Machine-learning estimates, not calculations

Task: estimate the ML-r²SCAN+rVV10 result for an In(101)/Zr3Te(101) junction.
Answer: interfacial work of separation 2 J m-2

Task: estimate the ML-r²SCAN+rVV10 result for a Ti3AlC2(0001)/LaMg3(100) junction.
Answer: interfacial work of separation 2.3 J m-2